Example 2.3. Ag5Na2GdF10 has an ML-estimated mean atomic volume of 14.9 Å³. Example 2.3. BiFe3Y4O12 has an ML-estimated mean atomic volume of 12.5 Å³. Example 2.3. Eu7Mn13 has an ML-estimated mean atomic volume of 22 Å³. Example 2.3. Ca2FeNbO6 has an ML-estimated mean atomic volume of 11.6 Å³. Example 2.3. LaMg4 has an ML-estimated mean atomic volume of 27 Å³.